| formula | space group | case | theory | remark | result |
|---|---|---|---|---|---|
| In2 La1 | #191 | - | ML-r²SCAN | - | Drude plasma energy ħΩ_p 3.87 eV |
| Cs2 F4 K1 Rb1 | #10 | - | ML-r²SCAN | - | ε(0) 7.9 |
| Ta3 Y4 | #137 | - | ML-r²SCAN | - | intrinsic resistivity at 300 K 130 μΩ·cm |
| Li3Ge(NO3)F6 | P1 | - | ML-r²SCAN | - | predicted VBM–CBM gap 3.79 eV |
| BaWO₄(001)–Zn(0001) interface | - | - | ML-r2SCAN+rVV10 with HSE06 band edges | - | n-SBH 2.00 eV |
| Cu1 O14 Se2 Te2 Yb2 | #2 | - | ML-r2SCAN and HSE06 | - | optical dielectric constant 3.37 |
| Ga1 Pd1 Ta1 | #107 | - | ML-r²SCAN | - | bulk elastic modulus 191 GPa |
| Al₀.₈₇₅Ga₀.₁₂₅As₀.₅₆₂₅P₀.₄₃₇₅/GaAs heterojunction, strained to In₀.₃₇₅Ga₀.₆₂₅P (001) | - | - | ML-HSE06 with spin–orbit coupling | this method failed a lab check | VBO (Al₀.₈₇₅Ga₀.₁₂₅As₀.₅₆₂₅P₀.₄₃₇₅ relative to GaAs) -0.74 eV |
| cubic HgF₂(110) contacted by cubic YNi₂(110) | - | - | ML-r2SCAN+rVV10 with HSE06 band edges | this method failed a lab check | n-SBH -0.25 eV |
| Al1 Co1 La1 | #115 | - | ML-GGA-PBEsol | - | bulk elastic modulus 62 GPa |
| C₁₀H₁₃ClN₆O₃ | #2 | - | ML-r2SCAN+rVV10 | - | hole effective mass mh* 9.4 m₀ |
| Co6FeCuB4 | I4/mmm | (114) surface | ML-r²SCAN | - | surface formation energy 2.67 J/m² |